Neural-network predictions

According to ML-r2SCAN+rVV10 shifted to the HSE06 gap, Ga17H17C24Br6O14 (P-1) has a birefringence at 589 nm of 0.13. According to ML-r2SCAN+U shifted to the HSE06 gap, orthorhombic Fe(NO3)F (Pna21) has a birefringence at 589 nm of 0.23. At the ML-r2SCAN+rVV10 shifted to the HSE06 gap level, rhombohedral Ba4LaScPa2S12 (R3m) shows a birefringence at 589 nm of 0.019. At the ML-r2SCAN shifted to the HSE06 gap level, monoclinic Pr4(SO3)2(SO4)F6 (C2/c) shows a birefringence at 589 nm of 0.04. According to ML-r2SCAN+U shifted to the HSE06 gap, CoU2O6 (P321) has a birefringence at 589 nm of 0.05. According to ML-r2SCAN+U shifted to the HSE06 gap, Ni3Mn3V2O16 (P1) has a birefringence at 589 nm of 0.4. According to ML-r2SCAN+rVV10 shifted to the HSE06 gap, MnVSbF12 (C2) has a birefringence at 589 nm of 0.10. At the ML-r2SCAN shifted to the HSE06 gap level, Cs2NpV3O5F7 (C2/m) shows a birefringence at 589 nm of 0.8. At the ML-r2SCAN+U+rVV10 shifted to the HSE06 gap level, monoclinic francium manganese chloride (Fr2MnCl5) (Cm) shows a birefringence at 589 nm of 0.3. According to ML-r2SCAN shifted to the HSE06 gap, monoclinic SrMgCd2Se4O16 (P21/c) has a birefringence at 589 nm of 0.022. According to ML-r2SCAN shifted to the HSE06 gap, orthorhombic barium tungsten oxide (Ba2WO5) (Cmc21) has a birefringence at 589 nm of 0.08. At the ML-r2SCAN+rVV10 shifted to the HSE06 gap level, trigonal strontium calcium oxide (Sr2CaO3) (P-3m1) shows a birefringence at 589 nm of 0.003. At the ML-r2SCAN+rVV10 shifted to the HSE06 gap level, CaIn2Te4 (I-4) shows a birefringence at 589 nm of 0.15. At the ML-r2SCAN+U shifted to the HSE06 gap level, monoclinic chromium iodide (CrI2) (C2/m) shows a birefringence at 589 nm of 0.21. According to ML-r2SCAN+U shifted to the HSE06 gap, triclinic calcium silver cobalt fluoride (CaAgCoF6) (P-1) has a birefringence at 589 nm of 0.3. At the ML-r2SCAN shifted to the HSE06 gap level, monoclinic Ca9Hg3Te2Se6O36 (C2/c) shows a birefringence at 589 nm of 0.05.